Machine-learning estimates, not calculations

formula  symmetry  case  theory  remark  result
cubic ZnS  -  interstitial S atom and one Sc atom in place of a host Zn atom side by side  ML-estimated HSE06  shallow levels aren't counted  transition level above valence band (+1/0) 2.65 eV
3C-SiC  -  bismuth replacing a silicon atom next to a chlorine atom occupying a carbon site  ML-predicted HSE06  shallow levels aren't counted  ε(+1/0) referenced to the valence band edge 2.13 eV
bulk 2H-WS2  -  +5 state of Ta_int  ML-predicted r2SCAN  -  migration barrier 1.49 eV
monoclinic HfO2  P21/c  Si substituting for O paired with a V_O vacancy  ML-predicted HSE06  -  equilibrium binding energy at the conduction band's bottom 0.35 eV
wurtzite BeO  P63mc  nearest-neighbor pair of substitutional rhenium on the beryllium sublattice and a calcium atom occupying a beryllium site  ML-predicted HSE06  shallow levels aren't counted  transition level above valence band (-3/-4) 9.5 eV
ZnTe  -  interstitial Br atom [+1], zinc-blende  surrogate HSE06  -  migration barrier 0.65 eV
quartz-type GeO2  -  La_Ge-La_Ge pair  surrogate HSE06  -  binding energy with the Fermi level at mid-gap 0.04 eV
InGaZnO4  P2/m  single Sc atom replacing Zn paired with the In monovacancy at nearest-neighbour distance, an ordered alloy  ML-predicted HSE06  -  binding energy (positive if they attract) (Sc_Zn(+1) + v_In(0) → Sc_Zn–v_In(+1)) 0.06 eV
rhombohedral LiTaO3  -  diffusing Si interstitials in charge state 0  ML-predicted r2SCAN  -  migration barrier 1.06 eV
BN  F-43m  Mn_B-O_i complex  ML-predicted HSE06  shallow levels aren't counted  transition level below conduction band (-2/-3) 0.81 eV
corundum (Al2O3)  -  Nb_Al substitution next to a vacant O site  ML-estimated HSE06  shallow levels aren't counted  position of the 0/-1 level above the VBM 6.44 eV
Ga2O3  C2/m  P_O-V_O pair in the +3 charge state, β-phase  ML-estimated r2SCAN  -  migration enthalpy 2.21 eV
CaF2  Fm-3m  Mn_i defect directly beside F substituting for Ca  estimated HSE06  shallow levels aren't counted  -2/-3 charge-state transition energy above the VBM 7.21 eV
zircon, ZrSiO4  -  W_Si substitutional defect in the first coordination shell of Zn substituting for Si  surrogate HSE06  -  complex binding energy with E_F at mid-gap 1.46 eV
silicon  -  P_Si-Mn_i pair  surrogate HSE06  shallow levels aren't counted  +1/0 charge-state transition energy above the VBM 0.87 eV
β-Si3N4  -  Sr occupying one Si site and the O-on-N substitution side by side  ML-HSE06  -  binding energy (positive if they attract) (between neutral defects) 5 eV
monoclinic zirconia  No. 14  defect pair of a Si atom occupying an O lattice site and vanadium at an interstitial site  ML-hybrid DFT (HSE06)  -  pair binding energy for (Si_O–vanadiumᵢ)³⁺ from Si_O¹⁺ + vanadiumᵢ²⁺ (> 0 is attractive) 0.93 eV
hexagonal La2O3  P-3m1  Zn_La-Zr_La pair  ML-estimated HSE06  shallow levels aren't counted  -3/-4 charge-state transition energy above the VBM 5.01 eV
alpha-SnO  P4/nmm  Al on Sn's site next to Na on Sn's site  surrogate HSE06  -  binding energy (positive if they attract) (Al_Sn(+1) + Na_Sn(-1) → Al_Sn–Na_Sn(0)) 0.37 eV
α-quartz SiO2  P3221  P-on-Si substitution immediately neighbouring substitutional Re on the Si site  surrogate HSE06  -  energy gain upon P_Si(+1) + Re_Si(+2) → P_Si–Re_Si(+3) -1.63 eV
hafnon, HfSiO4  -  As at a Si site next to Hf at a Si site  ML-HSE06  shallow levels aren't counted  ε(-1/-3) − E_V 6.35 eV
w-AlN  -  As on N's site next to Ga on Al's site  ML-HSE06  -  neutral binding energy 0.14 eV
bixbyite In2O3  Ia-3  nearest-neighbor pair of interstitial O and Se substituting for O  estimated HSE06  -  charge-conserving binding energy for Se_O(+4) + O_i(+1) → Se_O–O_i(+5) 1.39 eV
cassiterite (SnO2)  -  one Ga atom in place of a host Sn atom in the first coordination shell of substitutional Si on the Sn site  ML-estimated HSE06  -  reaction energy gain for Ga_Sn(0) + Si_Sn(+1) → Ga_Sn–Si_Sn(+1) 0.63 eV
C  Fd-3m  complex of P at a C site and a Na atom at an interstitial site  ML-estimated HSE06  -  binding energy (Fermi level at the valence band's top) -1.38 eV
NiSi  Pnma  vacancy-mediated Mn diffusion, orthorhombic, on Si's site, paired with a vacancy of Si  surrogate r2SCAN  -  migration barrier 1.72 eV
2H-MoS2  P63/mmc  nearest-neighbor pair of substitutional tantalum on the molybdenum sublattice and tin replacing a molybdenum atom  ML-HSE06  -  neutral complex dissociation energy -0.07 eV
zinc-blende GaSb  F-43m  Ga on Sb's site next to interstitial Li  surrogate HSE06  shallow levels aren't counted  thermodynamic 0/-1 level above the valence band 0.02 eV
HfZrO4  Pc  single Be interstitial paired with Y substituting for Zr at nearest-neighbour distance, an ordered alloy  surrogate HSE06  shallow levels aren't counted  transition level for +1/-1 relative to the VBM 4.52 eV
fluorite-type NiSi2  -  Ni-site Sb with an adjacent Ni vacancy  ML-r2SCAN  -  kinetic barrier to long-range diffusion 3.39 eV
wurtzite GaN  -  O on N's site next to Re on Ga's site  ML-estimated HSE06  shallow levels aren't counted  position of the +3/+2 level above the VBM 0.71 eV
rutile TiO2  -  F on the O sublattice as a nearest neighbour of Hf occupying one Ti site  ML-HSE06  -  binding energy of the complex formed via F_O(0) + Hf_Ti(0) → F_O–Hf_Ti(0) -0.1 eV